Estimated by a model fitted to DFT

* HfO2 (hafnium oxide) (Pca2_1, no. 29), pair made of Ta on the Hf site and Ba on the Hf site (Ta(Hf)–Ba(Hf)): ML-HSE06 complex binding energy (isolated defects minus complex) for E_F at the CBM -1.01 eV
* 4H-SiC, pair made of Pd on the Si site and B on the Si site (Pd(Si)–B(Si)): surrogate HSE06 (remark: shallow levels aren't counted) (0/−) CTL above the VBM 0.74 eV